Surrogate-model predictions for possibly hypothetical materials (not first-principles results):

With ML-r2SCAN+rVV10, we obtain for a P6/mmm SrPd$_5$(11-21)/I4/mmm Sr$_4$As$_2$O(001) stack (remark: this method failed a lab check) an interface separation energy of 1.75 J/m2.
Calculations on CuPd(110) deposited on TiO2-terminated barium titanate (001) with ML-r2SCAN+rVV10 with HSE06 band edges yield an n-type Schottky barrier height of 0.25 eV.